Estimates, from a fitted model

ML-estimated bandgap [eV]:
Te0.68S0.32 1.0
PdCuCs<sub>2</sub>S<sub>4</sub> 1.4
I1.9Ge0.1Ga (P-62m) 2.2
Rb<sub>2</sub>Sn<sub>0.25</sub>Pb<sub>0.75</sub>Cl<sub>6</sub> 3.2
PrSb2NO5 2.9
Mo<sub>0.3</sub>W<sub>0.7</sub>S<sub>2</sub> 2.0
Na<sub>2.15</sub>Eu<sub>3.85</sub>GaAs<sub>4</sub> 0.75
Tl<sub>0.7</sub>In<sub>0.8</sub>Sn<sub>0.3</sub>Se<sub>2</sub> 1.6
Fe<sub>2</sub>ZnBa<sub>2</sub>GeO<sub>7</sub> 2.5
Ce<sub>2</sub>SeO<sub>2</sub> 2.3
MoZn<sub>2</sub>SO<sub>7</sub> 4.4
Ag<sub>3</sub>Na<sub>0.9</sub>Li<sub>0.1</sub>O<sub>2</sub> 1.8
Zn<sub>3</sub>V<sub>2</sub>S<sub>2</sub>O<sub>6</sub> 2.3
RbH3C2S3 3.9
YbSi<sub>2</sub>Te<sub>4</sub> 1.0
olivine-type Ca<sub>2</sub>SiSe<sub>4</sub> 2.8
Na<sub>3</sub>Mo<sub>0.94</sub>Ti<sub>0.06</sub>ClO<sub>4</sub> 4.5
Sr2ScVO6 2.4
LiBaAs 1.3
OsBiSe 0.29
In<sub>8</sub>Te<sub>13.5</sub>Se<sub>1.5</sub> (C2/c) 0.9
CeCaO3 3.9
Cr<sub>2</sub>FeSe<sub>4</sub>Cl (C2/m) 0.79
CoTl<sub>3</sub>Lu<sub>3</sub>LiS<sub>8</sub> 1.6